Output of a DFT surrogate for known or invented materials (not simulated directly)

With ML-r²SCAN+rVV10, we obtain for Ba3CrS5 (P3121) (at 300 K) an isotope-pure lattice thermal conductivity (LTC) of 0.8 W/m-K.

With ML-DFT-r2SCAN, we obtain for C1 Ga1 Hf1 Sc2 (P31m, No. 157) a bulk modulus B0 of 110 GPa.

Calculations on F-43m SiC(100) on Cmc21 Bi2SiO5(100) with ML-r²SCAN+rVV10 with HSE06 band edges yield an Ev(SiC) - Ev(Bi₂SiO₅) of 1.2 eV.

Calculations on Zr2Ta2Sc3 (R-3m) with ML-DFT-r2SCAN yield an intrinsic resistivity at 300 K of 95 μΩ cm.

Calculations on Cr3 F8 Tl2 (P-1, No. 2) with ML-DFT-HSE06 yield a high-frequency relative permittivity of 2.8.

Calculations on NiScAlS4 (P21/m) with ML-r²SCAN and r²SCAN+rVV10 yield a static relative permittivity of 14.

Calculations on a Sc-site vacancy in Ag2 S6 Sc2 Ti1 (P-31m, No. 162) (in the growth regime where the defect forms most readily) with ML-r²SCAN with HSE06 band edges (remark: further charges may be stable) yield a midgap formation energy of 1.1 eV.

Calculations on interstitial Ag (Agᵢ) diffusion in Ag1 Al1 Se3 Zn1 (Cm, No. 8) (ion charge: 1, path: the easiest) with ML-r²SCAN+rVV10 on a learned potential's paths yield a migration barrier of 0.1 eV.